README: all listed values are machine-learned estimates of what the stated method would give and should not be cited as calculations or measurements. Some random noise has been added.

We report the ML-estimated r2SCAN interfacial segregation energy for PdTe (relaxed from COD 1538227) on Si(111) with an interstitial Cu atom at the interface (remark: an idealized interface) as about -1.7 eV.
ML-estimated r2SCAN puts the segregation energy (dopant energy at the best interface site minus that inside the semiconductor) for Bi at a site normally held by Ge at the boundary between Ge(001) and a film of Lu5Si3 (remark: an idealized interface) at -1.3 eV.
The table lists the ML-estimated r2SCAN best-site segregation energy (interface minus semiconductor interior) for substitutional B at the Ti3Pd5/Si(110) interface (remark: an idealized interface) as -0.60 eV.
The bulk-to-interface segregation energy for substitutional Al on the Si site in the interfacial region of Sb/Si(001) (remark: an idealized interface), according to ML-estimated r2SCAN, is -0.92 eV.
The ML-estimated r2SCAN segregation energy per dopant atom for the TiNiGa/Ge(110) heterointerface hosting a single Be atom replacing Ge (remark: an idealized interface) is -1.12 eV.
For one Cl atom in an interstitial position at the Ge(111) face beneath a layer of Nb (remark: an idealized interface), ML-estimated r2SCAN gives the energy of segregation (dopant at the optimal interface site minus dopant in the semiconductor) as -3.8 eV.
Here the bulk-to-interface transfer energy (dopant energy at the best interface site minus that in the semiconductor) for the Na_i defect at an interface site in the Os/Ge(111) stack (remark: an idealized interface) is given by ML-estimated r2SCAN as -1.6 eV.
Entry for a single Zn atom replacing Si at the interface between VN and Si(001) (remark: an idealized interface): ML-estimated r2SCAN bulk-to-interface transfer energy (dopant energy at the best interface site minus that in the semiconductor) = -0.7 eV.
Our ML-estimated r2SCAN estimate of the segregation energy per dopant atom for the Zr5Pb3/Si(001) heterointerface hosting substitutional Al (remark: an idealized interface) is about -1.23 eV.
Next is the Cr_i defect at the junction of Hf3Si2 and Si(111) (remark: an idealized interface), where ML-estimated r2SCAN puts the dopant segregation energy (best interface site relative to the semiconductor interior, negative if the interface is preferred) at about -2.4 eV.
The short answer is that the ML-estimated r2SCAN energy of segregation (dopant at the optimal interface site minus dopant in the semiconductor) for an interstitial N atom at the interface of BeAu on Si(001) (remark: an idealized interface) is -1.38 eV.
With exchange and correlation described by ML-estimated r2SCAN, the segregation energy (negative when the best interface site is more stable than a site inside the semiconductor) for the Zr interstitial at the buried interface of TaPt2 (relaxed from COD 1523693)-covered Si(001) (remark: an idealized interface) is -2.3 eV.
